Task: estimate the ML-r2SCAN result for the (011) surface plane of orthorhombic As$_3$Sc$_2$Y [#71].
Answer: work function 3.15 eV

Q: What does ML-r²SCAN+rVV10 give for Ir(001) on MoC(10−11) (tungsten carbide structure) (remark: this method failed a lab check)?
A: The work of separation is 5.18 J/m².

Q: What does ML-r2SCAN give for rhombohedral BC$_4$PSi$_4$ [#160] (remark: without LO-TO splitting)?
A: The highest zone-center phonon frequency is 967 cm-1.

Q: What does ML-r2SCAN give for trigonal Ni$_2$CH$_2$ [#164]?
A: The phonon-limited resistivity at 300 K is 12.9 μΩ cm.

Q: What does ML-r2SCAN give for triclinic Al$_3$K$_5$Sc$_2$Si$_3$Sn$_2$ [#2]?
A: The plasma frequency is 1.12 eV.

Task: estimate the ML-HSE06+SOC result for the junction between GaSb$_{0.4375}$As$_{0.5625}$ and Ga$_{0.625}$In$_{0.375}$As (substrate: InP(001)) (remark: this method failed a lab check).
Answer: hole barrier from the first layer into the second 0.30 eV

Task: estimate the ML-r²SCAN+U, with HSE06's ε∞ result for MgFe7Ge3O17 [R3m].
Answer: static dielectric constant 14.2

Q: What does ML-r2SCAN give for AuBa on top of amorphous HfO$_2$, with 4.5 interfacial O atoms per nm² (remark: a learned potential made the glass)?
A: The unrelaxed work of separation is 2.66 J/m².

Q: What does ML-r²SCAN+U on a learned potential's paths give for Mn vacancy diffusion in monoclinic Cr$_8$FeMn$_3$O$_{16}$ [#8] (ion charge: 3, path: the easiest)?
A: The migration barrier is 1.11 eV.

Task: estimate the ML-r²SCAN, quasi-harmonic to first order result for orthorhombic B$_4$NiY [#55].
Answer: mean linear thermal expansion at 300 K by r2SCAN 7.3 10⁻⁶/K

Q: What does ML-r2SCAN give for La$_{73}$Si$_{21}$Ti$_6$ glass (remark: a learned potential made the glass)?
A: The density is 5.89 g/cm³.

Task: estimate the ML-r2SCAN result for the (201) surface of Ta6CrRu5 [Cmmm].
Answer: work function 4.31 eV